Machine-learning estimates for materials that may not exist (not simulated directly).

Compound & Symmetry & Functional & γ$_{surf}$ [J/m^2] \\
\hline
(33$\bar{1}$)-oriented Co2 Te3 Tl1 surface & No. 9 & ML-r2SCAN+rVV10 & 0.40 \\
(001)-oriented Au1 Ni1 Pt6 surface & No. 123 & ML-r2SCAN & 1.53 \\
(0001)-oriented Mg1 Rh4 Sn1 Zn2 surface & No. 166 & ML-PBEsol & 2.08 \\
(601)-oriented Ac2 Cs3 La1 O6 surface & No. 12 & ML-r2SCAN & 0.42 \\